These calculated values have been blurred a little, so none is exact

Q: What does approximate HSE06 give for a vacancy on the Al site next to an O vacancy in alpha-Al2O3 (space group R-3c) (remark: the host may rearrange around v_Al–v_O(-3))?
A: The transition level above valence band (-2/-3) is 5.23 eV.

Q: What does approximate HSE06 give for Cl on O's site next to Si on Zr's site in monoclinic ZrO2 (remark: some electrons of Si_Zr(-2) may be the host's own)?
A: The binding energy of the pair in charge state -1 is 1.69 eV.

Task: estimate the approximate HSE06 result for Mn substituting for Ga beside In substituting for Ga in wurtzite GaN.
Answer: thermodynamic +1/0 level above the valence band 1.45 eV

Q: What does approximate HSE06 give for a single F interstitial paired with Lu on the Hf sublattice at nearest-neighbour distance in m-HfO2 (remark: the host may rearrange around Lu_Hf–F_i(-1); Lu_Hf–F_i can rearrange into a lower defect; the host may rearrange around F_i(0); F_i can rearrange into a lower defect)?
A: The binding energy of the -1 complex is 0.78 eV.

Task: estimate the approximate HSE result for interstitial vanadium diffusion in 4H-SiC (q=0, unpaired electrons: 1) (remark: The lowest form's or the saddle's largest moves, in the smaller cell and then in HSE06, add up to over 0.8 Å, so HSE06's value is less sure).
Answer: 2D migration barrier in the (0 0 1) plane 3.12 eV

Q: What does approximate HSE06 give for the Al_Zr-N_O complex in HfZrO4 (space group Pc) (an ordered alloy) (remark: the host may rearrange around Al_Zr–N_O(+4); the host may rearrange around N_O(+5); N_O(+5) may not be converged)?
A: The complex binding energy, Al_Zr(-1) + N_O(+5) → Al_Zr–N_O(+4) is 3.11 eV.

Q: What does approximate HSE06 give for a complex of a single Zn atom replacing Si and substitutional Zn on the Si site at nearest-neighbour separation in silicon?
A: The binding energy (positive if they attract) (between neutral defects) is 2.03 eV.